Compound & Symmetry & Functional & Result \\
\hline
Cr2CuAs2 & Immm & ML-r²SCAN+rVV10, quasi-harmonic to first order & mean linear thermal expansion coefficient at room temperature from r2SCAN 14.4 ppm/°C \\
Sb3AsP4O20 & P-3m1 & ML-r2SCAN & mean linear CTE at room temperature 4.2 ppm/°C \\
Co2MnSn & Fm-3m & ML-r2SCAN & mean linear CTE at room temperature 11.7 ppm/°C \\
Mn6TeMoO12 & R-3m & ML-r²SCAN+U & mean linear CTE at room temperature 8.8 ppm/°C \\